Estimates, from a fitted model

For each compound: ML-estimated lattice parameter c [Å]; ML-estimated thermal conductivity κ [W/mK]
BiCsSr (#194) = 9.27, 0.74
LaPtGe3 (I4mm) = 10.52, 23
Na4I1.84Cl0.16O (#139) = 17.59, 1.0
BiLiO3 (#148) = 15.93, 4.3
Ba0.17Ca0.83WO4 (#88) = 12.65, 3.0
In4O7S3Si2 (#141) = 10.22, 2.9
CaCrS4 (#141) = 10.69, 2.6
GaNd3PtSe7 (#173) = 5.97, 0.79
RhPb0.98Sn0.02 (P6/mmm) = 4.833, 24
V0.48W0.52PO5 (#85) = 5.47, 3.6
AsCuPt (#189) = 4.569, 6.4
FeRu2 (#194) = 5.27, 49
LiRbSe (#129) = 7.50, 1.6
Ag2SrSnS4 (I-42m) = 8.50, 0.65
Na2NiO4Zn (#166) = 17.44, 4.7
Cu3S2 (#113) = 7.35, 2.8